1. a-Al27Ti26Zr5B42 (at.%): ML-r²SCAN (remark: a learned potential made the glass; the modulus is about 15% above a fully relaxed glass's) modulus of elasticity 191 GPa
2. a-B74H12C7N7 (ρ = 2.273 g/cm³): ML-r²SCAN+rVV10 (remark: a learned potential made the glass) modulus of elasticity 309 GPa
3. a-Co11Ge89 (at.%, ρ = 2.310 g/cm³): ML-r²SCAN+rVV10 (remark: a learned potential made the glass) modulus of elasticity 93 GPa
4. a-Si64H36 (ρ = 1.960 g/cm³): ML-r²SCAN+rVV10 (remark: a learned potential made the glass) modulus of elasticity 66 GPa
5. a-(GeO2)0.739(ZnO)0.174(Bi2O3)0.087: ML-r²SCAN+rVV10 (remark: a learned potential made the glass) modulus of elasticity 54 GPa
6. a-As39Sb16Se45 (at.%): ML-r²SCAN+rVV10 (remark: a learned potential made the glass) modulus of elasticity 18.3 GPa
7. a-(ZnO)0.737(P2O5)0.117(GeO2)0.145: ML-r²SCAN+rVV10 (remark: a learned potential made the glass) modulus of elasticity 77 GPa
8. a-(Ta2O5)0.52(CaO)0.374(Nb2O5)0.106: ML-r²SCAN+rVV10 (remark: a learned potential made the glass) modulus of elasticity 82 GPa
9. Fe48Hf41B11 amorphous alloy (at.%): ML-r²SCAN (remark: a learned potential made the glass; the modulus is about 15% above a fully relaxed glass's) modulus of elasticity 113 GPa
10. a-(Ta2O5)0.228(SiO2)0.425(B2O3)0.197(P2O5)0.15: ML-r²SCAN+rVV10 (remark: a learned potential made the glass) modulus of elasticity 60 GPa
11. a-(ZnO)0.534(Ga2O3)0.136(MgO)0.182(SnO2)0.148: ML-r²SCAN+rVV10 (remark: a learned potential made the glass) modulus of elasticity 108 GPa
12. a-Ni17Ge57S26 (at.%): ML-r²SCAN+rVV10 (remark: a learned potential made the glass) modulus of elasticity 63 GPa
13. Fe54Co36P10 amorphous alloy (at.%): ML-r²SCAN (remark: a learned potential made the glass; the modulus is about 15% above a fully relaxed glass's) modulus of elasticity 154 GPa
14. a-(SnO2)0.536(In2O3)0.19(MgO)0.274: ML-r²SCAN+rVV10 (remark: a learned potential made the glass) modulus of elasticity 122 GPa
15. a-(Ga2O3)0.19(La2O3)0.17(WO3)0.34(ZnO)0.299: ML-r²SCAN+rVV10 (remark: a learned potential made the glass) modulus of elasticity 67 GPa
16. a-Hf0.7Zr0.3O1.021N0.653: ML-r²SCAN+rVV10 (remark: a learned potential made the glass) modulus of elasticity 160 GPa